Surrogate-model predictions

According to ML-estimated HSE06, a nearest-neighbor pair of an extra, interstitial beryllium atom and titanium at a zirconium site in monoclinic ZrO2 has a pair binding energy for a Fermi level at mid-gap of 0.41 eV.
At the estimated HSE06 level, a Pd atom occupying a Si site next to a Se_Si substitution in silicon shows a binding energy for Pd_Si(-1) + Se_Si(+1) → Pd_Si–Se_Si(0) of 1.48 eV.
At the ML-HSE06 level, a single C interstitial in the first coordination shell of P on the Si sublattice in β-Si3N4 shows a E_B (neutral) of 2.82 eV.
According to ML-HSE06, substitutional Sn on the Al site as a nearest neighbour of the Ti-on-Al substitution in wurtzite AlN (remark: shallow levels aren't counted) has an energy of the -1/-2 transition above the valence band top of 5.42 eV.